Surrogate-model predictions

| compound | case | functional | remark | distance of the +2/+1 level below the conduction band [eV] |
|---|---|---|---|---|
| monoclinic HfO2 | Cu interstitial paired with Al occupying one Hf site at nearest-neighbour distance | estimated HSE06 | shallow levels aren't counted | 4.88 |